{"compound": "Mg2CuO3", "space_group": "#71", "system": "(001) face", "method": "ML-DFT-r2SCAN", "ionization potential [eV]": 4.25}
{"compound": "TbBr2Cl", "space_group": "#87", "system": "(112) face", "method": "ML-DFT-r2SCAN", "remark": "4f levels left out", "ionization potential [eV]": 7.61}
{"compound": "RbTaW2Se6", "space_group": "#193", "system": "(11-25) face", "method": "ML-r2SCAN+rVV10", "ionization potential [eV]": 4.35}
{"compound": "YAsO4", "space_group": "#88", "system": "(001) face", "method": "ML-r2SCAN+rVV10", "ionization potential [eV]": 7.69}
{"compound": "Ta2CO7", "space_group": "#2", "system": "(010) face", "method": "ML-r2SCAN+rVV10", "ionization potential [eV]": 7.78}
{"compound": "MgCd2As2", "space_group": "P-3m1", "system": "(10-11) surface", "method": "ML-r2SCAN+rVV10", "ionization potential [eV]": 4.32}
{"compound": "Ca2ZrSiAg4As2O13", "space_group": "#43", "system": "(010) face", "method": "ML-r2SCAN+rVV10", "ionization potential [eV]": 5.75}
{"compound": "BaCo(AsO4)2", "space_group": "#148", "system": "(12-32) face", "method": "ML-DFT-r2SCAN", "ionization potential [eV]": 7.23}
{"compound": "ZnHfO3", "space_group": "#4", "system": "(011) face", "method": "ML-DFT-r2SCAN", "ionization potential [eV]": 6.60}
{"compound": "CuCdCl3", "space_group": "#148", "system": "(0001) face", "method": "ML-r2SCAN+U+rVV10", "ionization potential [eV]": 5.98}
{"compound": "BaMn4O5", "space_group": "I-4", "system": "(210) surface", "method": "ML-r2SCAN+U", "ionization potential [eV]": 3.56}
{"compound": "Ca4O(AsO4)2", "space_group": "P-1", "system": "(102) surface", "method": "ML-DFT-r2SCAN", "ionization potential [eV]": 5.87}
{"compound": "SrGa2O4", "space_group": "#62", "system": "(110) face", "method": "ML-DFT-PBEsol", "ionization potential [eV]": 5.23}
{"compound": "Na2PbIn2O6", "space_group": "#12", "system": "(001) face", "method": "ML-DFT-r2SCAN", "ionization potential [eV]": 3.88}
{"compound": "Be13Al2Si13P28", "space_group": "#1", "system": "(1-11) face", "method": "ML-DFT-r2SCAN", "ionization potential [eV]": 5.60}
{"compound": "ScNpMoO6", "space_group": "#102", "system": "(110) face", "method": "ML-DFT-r2SCAN", "ionization potential [eV]": 4.63}
{"compound": "HfOSe", "space_group": "#129", "system": "(001) face", "method": "ML-DFT-r2SCAN", "ionization potential [eV]": 6.48}
{"compound": "SrPb4Se5", "space_group": "#71", "system": "(001) face", "method": "ML-r2SCAN+rVV10", "ionization potential [eV]": 4.75}
{"compound": "GaTaO4", "space_group": "#109", "system": "(100) face", "method": "ML-DFT-r2SCAN", "ionization potential [eV]": 7.93}
{"compound": "Na3SbO4", "space_group": "#13", "system": "(10-1) face", "method": "ML-DFT-r2SCAN", "ionization potential [eV]": 5.35}
{"compound": "CaTa4O11", "space_group": "#182", "system": "(10-10) face", "method": "ML-r2SCAN+rVV10", "ionization potential [eV]": 7.22}
{"compound": "Ca2AgO2Br", "space_group": "#166", "system": "(0001) face", "method": "ML-DFT-r2SCAN", "ionization potential [eV]": 6.68}
{"compound": "Ca2GeO4", "space_group": "#14", "system": "(100) face", "method": "ML-DFT-r2SCAN", "ionization potential [eV]": 5.57}
{"compound": "Al2S4", "space_group": "P21/c", "system": "(011) surface", "method": "ML-r2SCAN+rVV10", "ionization potential [eV]": 6.34}